Surrogate-model predictions

## C (carbon) [Fd-3m], Ni–vacancy defect pair (Ni_i–V_C)
ML-predicted DFT-HSE06 results
complex binding energy (V_C^{-} + Ni_i^{+} ⇌ (V_C-Ni_i)^{0}, positive = bound): 6.51 eV

## GaSb (gallium(III) antimonide), Sn_i diffusion, neutral
ML-DFT-r2SCAN results
migration barrier: 0.82 eV

## hexagonal lanthanum sesquioxide [P-3m1], P–Cl defect pair (P_La–Cl_O)
ML-estimated DFT-HSE06 results
remark: shallow levels aren't counted
(5+/3+) defect level above the top of the valence band: 0.39 eV

## rutile (titanium(IV) oxide), vacancy–Mn defect pair (V_O–Mn_Ti)
surrogate DFT-HSE06 results
complex binding energy (Mn_Ti^{0} + V_O^{2+} ⇌ (Mn_Ti-V_O)^{2+}, positive = bound): 0.11 eV

## β-gallium sesquioxide [C2/m], K–Hf defect pair (K_i–Hf_Ga)
estimated DFT-HSE06 results
complex binding energy (neutral defects, positive = bound): -0.34 eV

## tetragonal germanium(IV) oxide, H–Sr defect pair (H_i–Sr_Ge)
ML-estimated DFT-HSE06 results
complex binding energy (Sr_Ge^{2-} + H_i^{+} ⇌ (Sr_Ge-H_i)^{-}, positive = bound): 1.34 eV

## AlN (aluminium nitride), Y–P defect pair (Y_Al–P_N)
estimated DFT-HSE06 results
remark: shallow levels aren't counted
(2+/+) defect level above the top of the valence band: 0.91 eV

## Ni (nickel), vacancy-assisted diffusion of substitutional H on Ni sites
surrogate DFT-r2SCAN results
migration barrier: 0.81 eV

## 4H-carborundum, substitutional vanadium impurity at the Si site neighboring a substitutional vanadium impurity at the Si site
ML-DFT-HSE06 results
remark: shallow levels aren't counted
(2+/+) defect level above the top of the valence band: 0.45 eV

## CaF2 (calcium difluoride) [Fm-3m], F–Ga defect pair (F_i–Ga_Ca)
estimated DFT-HSE06 results
complex binding energy (Ga_Ca^{-} + F_i^{-} ⇌ (Ga_Ca-F_i)^{2-}, positive = bound): -0.07 eV

## cubic BAs [F-43m], F on As's site next to Zr on B's site
estimated DFT-HSE06 results
remark: shallow levels aren't counted
(0/−) defect level above the top of the valence band: 1.09 eV

## monoclinic HfO2 [P21/c], Li on Hf's site next to Si on Hf's site
surrogate DFT-HSE06 results
remark: shallow levels aren't counted
(3−/4−) defect level above the top of the valence band: 5.41 eV

## Si (elemental silicon), vacancy-assisted diffusion of substitutional Cr on Si sites, neutral
ML-predicted DFT-HSE06 results
migration barrier: 1.54 eV

## TaN [P-6m2], Mn migration by the vacancy mechanism, WC-type, on N's site, paired with a vacancy of N
ML-estimated DFT-r2SCAN results
migration barrier: 4.59 eV

## InGaZnO4 (indium gallium zinc oxide) [P2/m], F–Ge defect pair (F_i–Ge_Zn), an ordered alloy
ML-predicted DFT-HSE06 results
complex binding energy (Fermi level in the middle of the gap, positive = bound): 0.78 eV

## zinc-blende SiGe [F-43m], Ge on Si's site next to O on Ge's site, an ordered alloy
estimated DFT-HSE06 results
remark: shallow levels aren't counted
(+/0) defect level above the top of the valence band: 0.27 eV

## SnO2 [P42/mnm], Mo migration by the interstitial mechanism, rutile, charge +1
ML-predicted DFT-r2SCAN results
migration barrier: 1.02 eV

## wurtzite BeO [P63mc], As on O's site next to interstitial Cu
ML-DFT-HSE06 results
remark: shallow levels aren't counted
(2+/+) defect level below the bottom of the conduction band: 7.23 eV

## bixbyite scandium sesquioxide [Ia-3], Ta_i diffusion, +5 charge state
ML-predicted DFT-r2SCAN results
migration barrier: 2.35 eV

## HfSiO4 [I41/amd], Sc migration by the interstitial mechanism, zircon-type, charge +1
ML-predicted DFT-r2SCAN results
migration barrier: 0.26 eV

## bixbyite diindium trioxide [Ia-3], Zn–Ca defect pair (Zn_In–Ca_In)
estimated DFT-HSE06 results
remark: shallow levels aren't counted
(0/−) defect level below the bottom of the conduction band: 1.25 eV

## Ge (germanium), Si–Cl defect pair (Si_Ge–Cl_Ge)
estimated DFT-HSE06 results
remark: shallow levels aren't counted
(3+/2+) defect level above the top of the valence band: 0.01 eV

## rhombohedral yttrium oxide fluoride [R-3m], Ru_i diffusion, +1 charge state
estimated DFT-r2SCAN results
migration barrier: 1.99 eV

## cubic yttrium sesquioxide, Cu–vacancy defect pair (Cu_i–V_Y)
surrogate DFT-HSE06 results
complex binding energy (V_Y^{3-} + Cu_i^{2+} ⇌ (V_Y-Cu_i)^{-}, positive = bound): 3.54 eV